compound & space group & system & functional & remark & result \\
\hline
Ta-terminated TaN (0001) (ε-TaN type)/Pb (001) interface & - & - & ML-r2SCAN+rVV10 & this method failed a lab check & interface separation energy 2.95 J/m^2 \\
fcc Ni & - & isolated Sr solute atom & ML-r2SCAN meta-GGA & - & enthalpy of dissolution of the solute from its elemental form 3.68 eV \\
Co3Ga2Pt & No. 182 & - & ML-r2SCAN meta-GGA & - & ΔHf -0.19 eV/atom \\
Na5Sn12Se16 & No. 12 & (2 1 -1) surface & ML-r2SCAN meta-GGA & - & work function φ 4.63 eV \\
amorphous As17Si12Te57S14 & - & - & ML-r2SCAN+D3 & a learned potential made the glass & formation energy per atom -0.03 eV/atom \\
amorphous S71Al22Mg7 oxynitride with 30% N & - & - & ML-r2SCAN meta-GGA & a learned potential made the glass & predicted bandgap with tail states 3.21 eV \\
non-crystalline (MgO)0.698(SiO2)0.243(La2O3)0.058 & - & - & ML-r2SCAN meta-GGA & a learned potential made the glass & formation energy per atom -3.01 eV/atom \\
InxGa1−xAs (x = 0.5)/InxAl1−xP (x = 0.5) interface, pseudomorphic on InP(001) & - & - & ML-HSE06+SOC & this method failed a lab check & conduction band discontinuity ΔEc (positive if higher in In0.5Al0.5P) 0.60 eV \\
Ir11Pt20Co4Au4Zn3 & No. 12 & (2 0 -1) surface & ML-r2SCAN meta-GGA & - & E_ads(H) from r2SCAN -0.43 eV \\
non-crystalline (SiO2)0.6(P2O5)0.25(ZnO)0.15 & - & - & ML-r2SCAN meta-GGA & a learned potential made the glass & εs 4.67 \\
amorphous SiO2/HfO2 with a mixed-oxide dipole layer (75% Ac, 25% Be) & - & - & ML-r2SCAN meta-GGA & a learned potential made the glass; this method failed a lab check; the HfO2 is largely crystalline & gate threshold voltage shift -0.493 V \\
face-centered cubic Au (111) on cubic Mg2Ge (111) & - & - & ML-r2SCAN+rVV10 with HSE06 band edges & this method failed a lab check & n-type Schottky barrier height 0.18 eV \\